A fitted model's guesses for known or invented materials:

- Cs16PuV7I8Cl40 [I4mm]: ML-r2SCAN+U+rVV10 electron effective mass m* 12.2 m0